{"formula": "Ag2CdS2SiTe2", "sg": "C2, #5", "xc": "ML-DFT-r2SCAN", "electron effective mass [m0]": 0.171}
{"formula": "potassium copper protactinium telluride K2Cu2PaTe4", "sg": "C2/m, #12", "xc": "ML-r²SCAN+rVV10", "estimated band gap [eV]": 0.44}
{"formula": "Rb2CdAs2O7", "sg": "P21/c", "case": "Cd and Rb on each other's sites, charge: 0", "xc": "ML-DFT-r2SCAN", "formation energy of a close antisite pair [eV]": 1.97}
{"formula": "F-43m ZnTe(110)/I-43d Th3P4(100) junction", "xc": "ML-r²SCAN+rVV10", "remark": "this method failed a lab check", "work of separation per unit area [J/m^2]": 0.88}